Values estimated by a neural network for possibly hypothetical materials:

formula & space group & system & functional & remark & result \\
\hline
LaMgP2 & P21/c & Vac_P defect & ML-r2SCAN+rVV10 with HSE06 band edges & further charges may be stable & charge-state transition level (0/1+) referenced to the VBM 0.8 eV \\
SrCaY4S8 & R3m & at 300 K & ML-r2SCAN+rVV10 & - & isotopically pure κph 4 W/(m K) \\
Li3SmBr6 & R-3 & - & ML-r2SCAN+rVV10 & - & average electron effective mass 3 m₀ \\
a-(HfO2)0.82(BaO)0.18 & - & - & ML-r2SCAN+rVV10 & a learned potential made the glass & Young's modulus 112 GPa \\
K3IO3 & I-43m & Te_I defect & ML-HSE06 & further charges may be stable & charge-state transition level (1-/0) referenced to the VBM 2.2 eV \\
Th8In5 & F-43m & - & ML-r2SCAN & - & formation energy per atom -0.3 eV atom⁻¹ \\
TaGe4 & P4/ncc & Vac_Ge⁰ defect, Ge-rich & ML-r2SCAN+rVV10 & - & defect formation energy 0.8 eV \\
PdAlF6 & P-1 & - & ML-r2SCAN & - & G 39 GPa \\
Ca2Pb3(AsO4)3Cl & P63/m & - & ML-r2SCAN & - & formation energy per atom -1.9 eV atom⁻¹ \\
In0.375Al0.625As0.5625Sb0.4375/InAlAs (In fraction 0.8125) heterojunction, pseudomorphic on GaSb(110) & - & - & ML-HSE06 + SOC & this method failed a lab check & conduction band offset ΔEc (positive if lower in In0.375Al0.625As0.5625Sb0.4375) -0.8 eV \\
Ta4GaC3 & P63/mmc & (30-31) face & ML-RPBE & - & H adsorption energy (RPBE) -0.5 eV \\
SiGe (Ge fraction 0.0625)/SiGe (Ge fraction 0.71875) heterojunction, pseudomorphic on Si0.03125Ge0.96875(110) & - & - & ML-HSE06 + SOC & this method failed a lab check & conduction band offset ΔEc (positive if lower in Si0.9375Ge0.0625) 0.4 eV \\